Task: estimate the ML-r2SCAN+U and HSE06 result for Ga2AlV3O12 (space group C2/m).
Answer: electronic permittivity 4.82

Q: What does ML-r2SCAN give for tetragonal EuAgSeF (space group P4/nmm) (at 300 K)?
A: The isotopically pure lattice thermal conductivity is 1.18 W/(m K).

Q: What does ML-r2SCAN+rVV10 with HSE06 band edges give for I4/mmm MoSi2(001) on Pmc21 AlGaN2(100) [wurtzite (11-20)] (remark: this method failed a lab check)?
A: The electron barrier is 1.44 eV.

Task: estimate the ML-r2SCAN+rVV10 result for a (001) slab of triclinic Al2P4S13 (space group P-1) (from the bulk band edges).
Answer: ionization energy 6.40 eV

Task: estimate the ML-r2SCAN result for NaCl-type ThGe.
Answer: formation energy -0.88 eV/atom

Q: What does ML-r2SCAN+rVV10 give for the Mg (10-10)–ML Bi2Se3 interface?
A: The unrelaxed work of separation is 1.86 J/m².

Task: estimate the ML-PBEsol result for orthorhombic Sn6CS4 (space group Cmcm).
Answer: formation energy -0.22 eV/atom

Q: What does ML-r2SCAN with HSE06's shift give for amorphous La54Mg30Hf16 oxide (remark: a learned potential made the glass; this method failed a lab check)?
A: The estimated Tauc gap is 5.20 eV.